Estimates for ideal, clean interfaces

Calculations on the R-3m Bi(01-12)/Pnnm PtGe2(110) interface with ML-r2SCAN+rVV10 yield an ideal work of separation of 0.8 J/m².
Calculations on the Cmcm CaTi2O4(001)/Fm-3m HfN(100) interface with ML-r2SCAN+rVV10 yield an ideal work of separation of 1.8 J/m².
Calculations on the Fm-3m Li2S(110)/Cmm2 V2MoO8(010) interface with ML-r2SCAN+rVV10 yield an ideal work of separation of 1.2 J/m².
With ML-r2SCAN+rVV10, we obtain for an Os(0001)/TiAl-terminated Ti3AlN(111) (antiperovskite type) stack (remark: this method has passed no lab check, and failed one on pairs that react) an ideal work of separation of 5.8 J/m².